Estimated by a model fitted to DFT

Task: estimate the ML-predicted DFT-HSE06 result for the Cu-Ba pair (Cu$_{\mathrm{i}}$–Ba$_{\mathrm{Al}}$) in α-Al$_2$O$_3$.
Answer: E$_b$ (> 0 is attractive) for Ba$_{\mathrm{Al}}^{1-}$ + Cu$_{\mathrm{i}}^{1+}$ -> (Ba$_{\mathrm{Al}}$–Cu$_{\mathrm{i}}$)$^{0}$ 0.77 eV

Q: What does ML-DFT-HSE06 give for the P-C pair (P$_{\mathrm{As}}$–C$_{\mathrm{As}}$) in As1 Ga1?
A: The E$_b$ (> 0 is attractive) for C$_{\mathrm{As}}^{1-}$ + P$_{\mathrm{As}}^{0}$ -> (C$_{\mathrm{As}}$–P$_{\mathrm{As}}$)$^{1-}$ is -0.03 eV.

Q: What does estimated DFT-HSE06 give for C on P's site next to interstitial Li in zinc-blende InP (space group F-43m)?
A: The E$_b$ (> 0 is attractive) for C$_{\mathrm{P}}^{1-}$ + Li$_{\mathrm{i}}^{1+}$ -> (C$_{\mathrm{P}}$–Li$_{\mathrm{i}}$)$^{0}$ is 0.41 eV.

Q: What does ML-predicted DFT-HSE06 give for the C-vacancy pair (C$_{\mathrm{i}}$–v$_{\mathrm{In}}$) in cubic In$_2$O$_3$?
A: The E$_b$ (> 0 is attractive) for neutral defects is 5.73 eV.